Q: What does ML-DFT (r2SCAN) give for Y4Ru5In (#12)?
A: The shear modulus is 48 GPa.

Q: What does ML-hybrid DFT (HSE06) give for a F_O center in MgZn3O4 (#8) (remark: further charges may be stable)?
A: The (1+/0) charge transition level above the VBM is 3.1 eV.

Q: What does ML-r²SCAN+U give for Ni2Zn(PO4)2·2H2O (P-1)?
A: The shear modulus is 49 GPa.

Q: What does ML-DFT (r2SCAN) give for the KPtGa6 (111) surface (#123)?
A: The energy of fluorine adsorption with the regularized-restored SCAN (r²SCAN) functional is -1.6 eV.

Q: What does ML-r²SCAN+rVV10 give for the Bi(0001)/Ta2O5(111) interface (remark: this method failed a lab check)?
A: The reversible work per unit area to separate the interface into two free surfaces is 0.3 J/m^2.

Task: estimate the ML-r²SCAN+rVV10 with HSE06 band edges result for Fm-3m NaCl(110) on P63/mmc WS2(0001).
Answer: E_v(NaCl) - E_v(WS2) -2.1 eV

Task: estimate the ML-DFT (r2SCAN) result for LiPrP2S6 (#14).
Answer: m_e* 2.0 m_e

Task: estimate the ML-r²SCAN+U result for Y18FeMo5O36 (P-3).
Answer: bulk modulus B_0 158 GPa